Predictions of a model fitted to DFT for real and hypothetical materials (not first-principles results):

SnY2O3F2 (P31m), (10-10) surface | ML-RPBE | adsorption energy of H by RPBE: 0.65 eV
CeNiCuGe₂ (P4/nmm), (100) slab | ML-RPBE | adsorption energy of H by RPBE: -0.47 eV
Ca2IrO4 (I4/mmm), (103) surface | ML-DFT (r2SCAN) | adsorption energy of H by r2SCAN: -1.39 eV
MnRh₄Sn₂ (R3̄m), (022̄1) slab | ML-RPBE | adsorption energy of C by RPBE: 2.08 eV
CaRhGa₄Si₂ (P4/mmm), (001) slab | ML-RPBE | adsorption energy of N by RPBE: 0.27 eV
Ti₅Ga₃Al (Pmmn), (100) slab | ML-DFT (r2SCAN) | adsorption energy of N by r2SCAN: -2.90 eV
Co₅Mg₂Tl (I4/mmm), (101) slab | an ML model of the study of adsorption in HSE06 (starting from r2SCAN's structures) | adsorption energy of H by HSE06: -0.72 eV
TaVGaC (P6₃mc), (101̄1) slab | ML-BEEF-vdW, on RPBE's structures | adsorption energy of H by BEEF-vdW: -0.71 eV
W2Ge (P-1), (22-1) surface | ML-DFT (r2SCAN) | adsorption energy of H by r2SCAN: -0.90 eV
LiCuFeSnS₄ (I4̄), (110) slab | ML-DFT (r2SCAN) | adsorption energy of F by r2SCAN: -0.42 eV
PdCePb (Fmmm), (100) slab | ML-RPBE | adsorption energy of H by RPBE: -0.26 eV
HgMnTiS₄ (Imma), (001) slab | ML-RPBE | adsorption energy of NH by RPBE: 0.96 eV
Ni12Zn9Mn2Ge (Pmmm), (001) surface | ML-DFT (r2SCAN) | adsorption energy of O by r2SCAN: -0.18 eV
V₂Pd₃ (I4/mmm), (107) slab | an ML model of the study of adsorption in HSE06+D4 (starting from r2SCAN's structures) | adsorption energy of O by HSE06+D4: -2.04 eV
Ga₂BeAl (P4/mmm), (110) slab | an ML model of the study of adsorption in HSE06 (starting from r2SCAN+rVV10's structures) | adsorption energy of C by HSE06: 3.33 eV
Rb₃Al₇O₁₂ (C2/m), (111̄) slab | ML-RPBE | adsorption energy of H by RPBE: 0.66 eV